formula	space group	case	functional	result
BaMgSn2Se6	C2/c	(001) surface	ML-DFT-r2SCAN	adsorption energy of O by r2SCAN 1.48 eV
Ag5Sb4Te5	R3m	(11-20) surface	ML-RPBE	adsorption energy of C by RPBE 4.29 eV